Estimates, from a fitted model

# ML-estimated atomic volume [Å³/atom]; ML-estimated enthalpy of formation [eV/atom]; ML-estimated bulk modulus [GPa]
triclinic BaAsH4O5F (P-1) | 11.6, -1.77, 37.6
nitrosyl fluoride | 14.5, -0.34, 7.2
Sr2Ni3As4H2O16 | 12.0, -1.79, 78
B5Pt4 | 10.5, -0.13, 246
hexagonal AlYPd2 (P6_3/mmc) | 18.3, -0.91, 109
GaH5C6O10 | 10.9, -1.05, 16.6
Al7Cu3O13F | 9.5, -2.84, 185
Li2AgP | 15.2, -0.55, 53
In1.98Ga0.02Mo15Se19 | 22, -0.55, 40.9
AlSiO3 | 10.5, -3.13, 166
CdYAgSe3 | 25, -1.14, 52
Sr2BaGe2O7 | 16.0, -2.77, 79
BaSc2S4 | 23, -2.31, 71
EuH5NO10P3 | 10.9, -2.04, 46.7
La2(SO4)(TeO3)2 | 14.9, -2.32, 57
Pr3Zr3O10F | 13.8, -3.84, 159
RbS6Ga5 | 24, -1.08, 28.6
Si2Mo3Cl11 | 25, -1.11, 16.0
Te2ICl6 (P-1) | 31, -0.56, 12.1
TaPtTe2 | 24, -0.51, 60
V2ZnBH4NO8 | 10.2, -1.74, 55
hexagonal DyRe3O12 (P6_3/m) | 16.5, -2.05, 35.0
Tl5Pb2I4Br5 | 36, -0.81, 17.6
Y2B3O2 | 11.6, -2.04, 166